ML-r²SCAN gives the ZrO2/AuTi interface, with 4.5 interfacial O atoms per nm² (remark: a learned potential made the glass; this method failed a lab check) an eWF of 3.91 eV.

ML-r²SCAN gives Ni3Fe on amorphous HfO2 (remark: a learned potential made the glass; this method failed a lab check) an eWF of 4.27 eV.

ML-r²SCAN predicts that the Al2O3/crystalline Pd3WN4 interface, with 2 interfacial O atoms per nm² (remark: a learned potential made the glass; this method failed a lab check) has an eWF of 4.80 eV.

ML-r²SCAN gives the HfSiO4/Y3Cu interface, with 4.5 interfacial O atoms per nm² (remark: a learned potential made the glass; this method failed a lab check) an eWF of 3.72 eV.

ML-r²SCAN gives the HfSiO4/crystalline HfTaN2 interface, with 2 interfacial O atoms per nm² (remark: a learned potential made the glass; this method failed a lab check) an eWF of 5.03 eV.

ML-r²SCAN gives the HfO2/Y3Cd interface (remark: a learned potential made the glass; this method failed a lab check) an eWF of 3.29 eV.

ML-r²SCAN gives the ZrO2/crystalline Nb3Pt interface (remark: a learned potential made the glass; this method failed a lab check) an eWF of 3.81 eV.

ML-r²SCAN predicts that the HfO2/Mo3Ti interface (remark: a learned potential made the glass; this method failed a lab check) has an eWF of 3.78 eV.

ML-r²SCAN predicts that the SiO2/Cr3Re interface (remark: a learned potential made the glass; this method failed a lab check) has an eWF of 4.06 eV.

ML-r²SCAN gives the ZrO2/Hf3Pt interface, with 2 interfacial O atoms per nm² (remark: a learned potential made the glass; this method failed a lab check) an eWF of 3.61 eV.

ML-r²SCAN gives the Al2O3/Sc3Pt interface (remark: a learned potential made the glass; this method failed a lab check) an eWF of 3.44 eV.

ML-r²SCAN gives the Al2O3/CrNi interface (remark: a learned potential made the glass; this method failed a lab check) an eWF of 4.35 eV.

ML-r²SCAN predicts that the Al2O3/Tl3Y interface, with 7 interfacial O atoms per nm² (remark: a learned potential made the glass; this method failed a lab check) has an eWF of 4.57 eV.

ML-r²SCAN predicts that the Al2O3/AlMn interface (remark: a learned potential made the glass; this method failed a lab check) has an eWF of 3.71 eV.

ML-r²SCAN predicts that Hf3La on amorphous HfO2 (remark: a learned potential made the glass; this method failed a lab check) has an eWF of 3.32 eV.

ML-r²SCAN predicts that the ZrO2/crystalline W3Os interface, with 2 interfacial O atoms per nm² (remark: a learned potential made the glass; this method failed a lab check) has an eWF of 4.27 eV.

ML-r²SCAN gives crystalline MoN on amorphous SiO2 (remark: a learned potential made the glass; this method failed a lab check) an eWF of 4.04 eV.

ML-r²SCAN predicts that Lu on amorphous HfSiO4 (remark: a learned potential made the glass; this method failed a lab check) has an eWF of 3.71 eV.

ML-r²SCAN predicts that the SiO2/Au3Sb interface (remark: a learned potential made the glass; this method failed a lab check) has an eWF of 4.50 eV.

ML-r²SCAN predicts that crystalline La on amorphous ZrO2 (remark: a learned potential made the glass; this method failed a lab check) has an eWF of 3.56 eV.

ML-r²SCAN predicts that the Al2O3/crystalline Ti3TaC4 interface, with 4.5 interfacial O atoms per nm² (remark: a learned potential made the glass; this method failed a lab check) has an eWF of 3.81 eV.

ML-r²SCAN gives the HfO2/IrSb interface, with 7 interfacial O atoms per nm² (remark: a learned potential made the glass; this method failed a lab check) an eWF of 5.42 eV.

ML-r²SCAN predicts that the HfO2/crystalline TlNb interface (remark: a learned potential made the glass; this method failed a lab check) has an eWF of 3.87 eV.

ML-r²SCAN predicts that the HfSiO4/crystalline Zr interface, with 7 interfacial O atoms per nm² (remark: a learned potential made the glass; this method failed a lab check) has an eWF of 3.92 eV.

ML-r²SCAN gives the HfSiO4/crystalline WYN2 interface (remark: a learned potential made the glass; this method failed a lab check) an eWF of 4.03 eV.

ML-r²SCAN gives the SiO2/crystalline Ti3TaN4 interface (remark: a learned potential made the glass; this method failed a lab check) an eWF of 3.48 eV.

ML-r²SCAN gives the HfO2/NiPb interface (remark: a learned potential made the glass; this method failed a lab check) an eWF of 4.20 eV.

ML-r²SCAN gives the HfSiO4/Pb3Bi interface (remark: a learned potential made the glass; this method failed a lab check) an eWF of 4.25 eV.

ML-r²SCAN gives the Al2O3/Ni3Pt interface (remark: a learned potential made the glass; this method failed a lab check) an eWF of 4.69 eV.

ML-r²SCAN gives largely disordered Mo3Ta on amorphous HfSiO4 (remark: a learned potential made the glass; this method failed a lab check) an eWF of 4.17 eV.

ML-r²SCAN predicts that the Al2O3/largely disordered CaCr interface (remark: a learned potential made the glass; this method failed a lab check) has an eWF of 3.22 eV.

ML-r²SCAN predicts that largely disordered Mg3Cr on amorphous ZrO2 (remark: a learned potential made the glass; this method failed a lab check) has an eWF of 3.51 eV.